Estimated by a model fitted to DFT

estimated r2SCAN+rVV10 predicts that the tetragonal TiGa3 (112)/tetragonal Ba3SiO5 (001) interface (remark: this method failed a lab check: work of separation) has a W_sep of 1.39 J m⁻².
estimated r2SCAN+rVV10 gives the hexagonal Ti (0001)/hexagonal CaP (10-10) interface (remark: this method failed a lab check: work of separation) a W_sep of 2.7 J m⁻².
estimated r2SCAN+rVV10 predicts that the cubic NaBr (100)/rhombohedral RbHoS2 (0001) interface has a W_sep of 0.16 J m⁻².
estimated r2SCAN+rVV10 predicts that the NaCl-type InTe (111)/orthorhombic K2Se3 (110) interface (remark: this method failed a lab check: work of separation) has a W_sep of 0.56 J m⁻².
estimated r2SCAN+rVV10 predicts that the NaCl-type HoAs (100)/β-SiB3 (010) interface (remark: this method failed a lab check: work of separation) has a W_sep of 1.74 J m⁻².
estimated r2SCAN+rVV10 gives the B2 TmTl (110)/L12 ThRh3 (100) interface a W_sep of 3.86 J m⁻².
estimated r2SCAN+rVV10 gives R-3m Ti5Al2C3(0001) on Pm-3m LaMg(111) a W_sep of 2.23 J m⁻².
estimated r2SCAN+rVV10 gives the A15 Nb3Au (100)/α-Ta (110) interface a W_sep of 4.67 J m⁻².
estimated r2SCAN+rVV10 predicts that Pbam Ca2SnO4(010) on R-3m AgScO2(0001) has a W_sep of 2.22 J m⁻².
estimated r2SCAN+rVV10 gives Pt(111) on MgB2(10−11) (aluminium diboride structure) (remark: this method has passed no lab check, and failed one on pairs that react) a W_sep of 3.9 J m⁻².
estimated r2SCAN+rVV10 gives the wurtzite CuI (10-10)/vacancy-ordered double perovskite Cs2ZrCl6 (111) interface a W_sep of 0.17 J m⁻².
estimated r2SCAN+rVV10 predicts that the orthorhombic CoB (001)/fcc Cu (100) interface has a W_sep of 3.71 J m⁻².